## TbAlH6 in R-3m
ML-r2SCAN shifted to the HSE06 gap results
ordinary-ray index of refraction at a wavelength of 589 nm: 2.42

## ordered AgIn0.5Ga0.5Se2 in I-4, calculated at 300 K
ML-r2SCAN+rVV10 results
lattice thermal diffusivity α_L: 0.353 mm²/s

## Br7Ca2Cs3 in I4/mmm
ML-r2SCAN+rVV10 results
predicted lowest direct bandgap: 5.12 eV

## FLaPo in P63/mmc
ML-DFT-r2SCAN results
highest infrared intensity among the vibrational modes: 607 km/mol